* Sr5ScBiO2 (P4/mmm), at T = 300 K: ML-r2SCAN frequency below which phonons contribute 90% of κL 139 cm⁻¹
* AgInHfS4 (Imma), at 300 K: ML-r²SCAN+rVV10 frequency below which phonons contribute 90% of κL 117 cm⁻¹
* Ni3WO6 (Pa-3), at T = 300 K: ML-r2SCAN frequency below which phonons contribute 90% of κL 111 cm⁻¹
* Sr3Tl3As3Se8S4 (P2/c), at 300 K: ML-r²SCAN+rVV10 frequency below which phonons contribute 90% of κL 112 cm⁻¹